In0.25Ga0.75As0.75Sb0.25/Al0.6875In0.3125As heterojunction, strained to InP (001) by ML-HSE06 with spin–orbit coupling (remark: this method failed a lab check) → hole barrier from the first layer into the second 0.56 eV
In0.1875Al0.6875Ga0.125As0.75Sb0.25/GaSb0.6875As0.3125 heterojunction, strained to InP (001) by ML-HSE06 with spin–orbit coupling (remark: this method failed a lab check) → hole barrier from the first layer into the second -0.67 eV
Hg0.5Cd0.5S0.625Se0.3125Te0.0625/In0.125Al0.0625Ga0.8125As0.3125P0.6875 heterojunction, strained to Si0.375Ge0.625 (001) by ML-HSE06 with spin–orbit coupling (remark: this method failed a lab check) → hole barrier from the first layer into the second -0.11 eV
Ge/Ga0.875In0.125As heterojunction, strained to GaAs (001) by ML-HSE06 with spin–orbit coupling (remark: this method failed a lab check) → hole barrier from the first layer into the second 0.50 eV
Ge0.84375Si0.15625/Ge0.25Si0.75 heterojunction, strained to Si0.5Ge0.5 (001) by ML-HSE06 with spin–orbit coupling (remark: this method failed a lab check) → hole barrier from the first layer into the second 0.51 eV
GaP/In0.3125Ga0.6875P on Al0.1875Ga0.8125P(001) by ML-HSE06 with spin–orbit coupling (remark: this method failed a lab check) → hole barrier from the first layer into the second -0.16 eV
In0.4375Ga0.5625As0.25P0.75/Al0.375In0.625P heterojunction, strained to InP (001) by ML-HSE06 with spin–orbit coupling (remark: this method failed a lab check) → hole barrier from the first layer into the second 0.35 eV
In0.25Ga0.75As0.75Sb0.25/AlSb0.3125As0.6875 heterojunction, strained to InP (001) by ML-HSE06 with spin–orbit coupling (remark: this method failed a lab check) → hole barrier from the first layer into the second 0.40 eV
Ga0.125Al0.875As/Ga0.875In0.125P heterojunction, strained to InP (110) by ML-HSE06 with spin–orbit coupling (remark: this method failed a lab check) → hole barrier from the first layer into the second -0.19 eV
Hg0.3125Mg0.6875Se/Al0.4375Ga0.5625As0.25Sb0.75 on CdSe(110) by ML-HSE06 with spin–orbit coupling (remark: this method failed a lab check) → hole barrier from the first layer into the second -1.48 eV
Ge/ZnTe0.375S0.625 heterojunction, strained to Ge (110) by ML-HSE06 with spin–orbit coupling (remark: this method failed a lab check) → hole barrier from the first layer into the second 1.14 eV
In0.125Ga0.875As0.125Sb0.875/GaSb0.25As0.75 heterojunction, strained to InP (001) by ML-HSE06 with spin–orbit coupling (remark: this method failed a lab check) → hole barrier from the first layer into the second 0.48 eV
Zn0.375Cd0.625Se/Zn0.4375Cd0.5625S0.6875Te0.3125 on In0.625Ga0.375P(001) by ML-HSE06 with spin–orbit coupling (remark: this method failed a lab check) → hole barrier from the first layer into the second -0.30 eV
GaSb/In0.5Al0.5As0.25P0.75 heterojunction, strained to InP (001) by ML-HSE06 with spin–orbit coupling (remark: this method failed a lab check) → hole barrier from the first layer into the second 1.32 eV
Ga0.125In0.875As/Al0.75In0.25As heterojunction, strained to InP (001) by ML-HSE06 with spin–orbit coupling (remark: this method failed a lab check) → hole barrier from the first layer into the second 0.42 eV
In0.1875Ga0.8125Sb/In0.25Al0.375Ga0.375As0.0625Sb0.9375 on In0.25Al0.75Sb(001) by ML-HSE06 with spin–orbit coupling (remark: this method failed a lab check) → hole barrier from the first layer into the second 0.20 eV
Al0.1875In0.8125As/In0.0625Al0.4375Ga0.5As0.5P0.5 heterojunction, strained to GaAs (001) by ML-HSE06 with spin–orbit coupling (remark: this method failed a lab check) → hole barrier from the first layer into the second 0.58 eV
MgS0.8125Se0.1875/GaAs on InAs(110) by ML-HSE06 with spin–orbit coupling (remark: this method failed a lab check) → hole barrier from the first layer into the second -2.05 eV
Ga0.4375Al0.5625As/In0.25Al0.75As0.5P0.5 heterojunction, strained to GaAs (001) by ML-HSE06 with spin–orbit coupling (remark: this method failed a lab check) → hole barrier from the first layer into the second 0.31 eV
Si0.21875Ge0.75Sn0.03125/In0.3125Al0.6875P on Si(110) by ML-HSE06 with spin–orbit coupling (remark: this method failed a lab check) → hole barrier from the first layer into the second 1.34 eV
Ga0.8125Al0.1875As/GaP0.375As0.625 heterojunction, strained to GaAs (001) by ML-HSE06 with spin–orbit coupling (remark: this method failed a lab check) → hole barrier from the first layer into the second 0.00 eV
In0.6875Ga0.3125As0.5625P0.4375/Zn0.1875Cd0.8125S on InP(001) by ML-HSE06 with spin–orbit coupling (remark: this method failed a lab check) → hole barrier from the first layer into the second 1.13 eV
Ga0.375Al0.625Sb/In0.8125Al0.0625Ga0.125As heterojunction, strained to InP (001) by ML-HSE06 with spin–orbit coupling (remark: this method failed a lab check) → hole barrier from the first layer into the second 0.57 eV
Ga0.8125In0.1875As/GaAs heterojunction, strained to InP (001) by ML-HSE06 with spin–orbit coupling (remark: this method failed a lab check) → hole barrier from the first layer into the second -0.06 eV
Al0.1875Ga0.8125As0.625P0.375/In0.0625Al0.25Ga0.6875P heterojunction, strained to GaAs (001) by ML-HSE06 with spin–orbit coupling (remark: this method failed a lab check) → hole barrier from the first layer into the second 0.24 eV
Si0.5625Ge0.3125Sn0.125/Si heterojunction, strained to In0.125Al0.0625Ga0.8125As (001) by ML-HSE06 with spin–orbit coupling (remark: this method failed a lab check) → hole barrier from the first layer into the second 0.26 eV
MgS/HgSe heterojunction, strained to Ge (110) by ML-HSE06 with spin–orbit coupling (remark: this method failed a lab check) → hole barrier from the first layer into the second -2.22 eV
Ga0.5In0.5P/AlP heterojunction, strained to GaAs (110) by ML-HSE06 with spin–orbit coupling (remark: this method failed a lab check) → hole barrier from the first layer into the second 0.45 eV
ZnTe/Hg0.4375Cd0.125Mg0.4375Se heterojunction, strained to AlAs0.75Sb0.25 (001) by ML-HSE06 with spin–orbit coupling (remark: this method failed a lab check) → hole barrier from the first layer into the second 0.96 eV
Si/Si on Si(110) by ML-HSE06 with spin–orbit coupling (remark: this method failed a lab check) → hole barrier from the first layer into the second 0.00 eV
Al0.0625Ga0.9375As0.3125P0.6875/Al0.8125In0.1875P heterojunction, strained to GaAs (001) by ML-HSE06 with spin–orbit coupling (remark: this method failed a lab check) → hole barrier from the first layer into the second 0.62 eV
Hg0.5Mg0.5Se/In0.9375Ga0.0625As on GaSb(001) by ML-HSE06 with spin–orbit coupling (remark: this method failed a lab check) → hole barrier from the first layer into the second -0.76 eV